At the ML-r2SCAN+U and HSE06 level, orthorhombic Ba3Sr5Ti3Mo2F30 in Ama2 shows an ε_inf of 2.40.
At the ML-HSE06 level, triclinic SrBi2PtO6 in P-1 shows an ε_inf of 5.14.
At the ML-r²SCAN level, C3O2S2Cl4 in P21/c shows an optical dielectric constant calculated with r2SCAN of 2.97.
At the ML-HSE06 level, tetragonal BeAlCrO4 in P4122 shows an ε_inf of 3.62.
According to ML-HSE06, La18In3Bi3Sb4O49 in P-1 has an ε_inf of 4.26.
According to ML-r²SCAN, orthorhombic RbLi2F3 in Pbcn has an optical dielectric constant calculated with r2SCAN of 1.99.
According to ML-r2SCANh, rhombohedral ordered Sr1.5Ca1.5V2O8 in R-3m has an ε_inf of 3.45.
According to ML-r2SCAN and r2SCAN+rVV10, Mg2Be8Ge2Te5Se8 in P21 has an ε_inf of 7.09.